Compound; Symmetry; Functional; Remark; Result
tetragonal ZrO2(001)/Sn2S3(001) junction; -; ML-r2SCAN+rVV10 with HSE06 band edges; -; valence band offset E_v(ZrO2) − E_v(Sn2S3) -3.09 eV
Ti18.3Zr7.7Si7.3O66.7 glass; -; ML-r2SCAN with HSE06's shift; "a learned potential made the glass; this method failed a lab check"; estimated optical band gap E_g from the Tauc plot 4.26 eV
CaRhFeIn2; I-4m2, #119; ML-DFT-r2SCAN; -; formation energy -0.26 eV atom⁻¹
MnNb2Se6; R-3m, #166; ML-r2SCAN+rVV10; -; formation energy -0.85 eV atom⁻¹
Ni(111) coating on Sc-terminated ScB2(0001) (aluminium diboride type); -; ML-r2SCAN+rVV10; this method failed a lab check; interface separation energy 4.42 J/m^2
Ta3Co; Fmm2, #42; ML-DFT-r2SCAN; without LO-TO splitting; maximum zone-center phonon frequency (no LO-TO splitting) 265 cm-1
CsK2Ac6Ag3Se12; P2/c; ML-r2SCAN+rVV10; -; bulk elastic modulus 39.9 GPa
MnGa(110) on a Zn2V2O7(021) substrate; -; ML-r2SCAN+rVV10 with HSE06 band edges; this method failed a lab check; E_c − E_F at the interface 0.33 eV